Properties predicted by machine learning for real and hypothetical materials (not first-principles results):

Ti impurity in Cu at T = 500 K by ML-r²SCAN → Gibbs energy of GB segregation -0.5 eV
Mn in Ag at 750 K by ML-r²SCAN → Gibbs energy of GB segregation 0.0 eV
Tc impurity in Ag at T = 650 K by ML-r²SCAN → Gibbs energy of GB segregation 0.0 eV
Ba impurity in Pd at T = 500 K by ML-r²SCAN → Gibbs energy of GB segregation -1.5 eV
Ru in Mo at 600 K by ML-r²SCAN → Gibbs energy of GB segregation -1.0 eV
Zr impurity in Ir at T = 650 K by ML-r²SCAN → Gibbs energy of GB segregation -0.8 eV
Sr in Ir at 550 K by ML-r²SCAN → Gibbs energy of GB segregation -2.3 eV
Sc in Ir at 750 K by ML-r²SCAN → Gibbs energy of GB segregation -0.6 eV
Hg impurity in Ni at T = 600 K by ML-r²SCAN → Gibbs energy of GB segregation -0.8 eV
W impurity in Ta at T = 400 K by ML-r²SCAN → Gibbs energy of GB segregation -0.2 eV
S impurity in W at T = 800 K by ML-r²SCAN → Gibbs energy of GB segregation -2.9 eV